Learned estimates of DFT results for real and hypothetical materials (not calculations):

Within ML-DFT (r2SCAN), Zr2Pd (#139) is found to have a wavelength (dip in reflectance) of 494 nm.
Within ML-DFT (r2SCAN), Mg4NiGa (#15) is found to have a wavelength (dip in reflectance) of 539 nm.
PtSnBi (#129) was studied in ML-DFT (r2SCAN), where its wavelength (dip in reflectance) equals 546 nm.
NbPd6Pt2 (C2/m) was studied in ML-DFT (r2SCAN), where its wavelength (dip in reflectance) equals 513 nm.
Within ML-DFT (r2SCAN), LaMg2Ag4 (#139) is found to have a wavelength (dip in reflectance) of 552 nm.
Within ML-DFT (r2SCAN), Mg4GaGe (P4/mmm) is found to have a wavelength (dip in reflectance) of 681 nm.
Within ML-DFT (r2SCAN), Ce6Zn3Fe4Cu3 (#12) is found to have a wavelength (dip in reflectance) of 487 nm.
Within ML-DFT (r2SCAN), Mg5Au6Zn (Immm) is found to have a wavelength (dip in reflectance) of 718 nm.
SrPt2Ga6 (#191) was studied in ML-DFT (r2SCAN), where its wavelength (dip in reflectance) equals 539 nm.
Within ML-DFT (r2SCAN), Ca3MgAl8 (R3m) is found to have a wavelength (dip in reflectance) of 583 nm.
Within ML-DFT (r2SCAN), La6Ir2Au (#162) is found to have a wavelength (dip in reflectance) of 452 nm.
Mg3Al5Ga5Fe2 (#11) was studied in ML-DFT (r2SCAN), where its wavelength (dip in reflectance) equals 589 nm.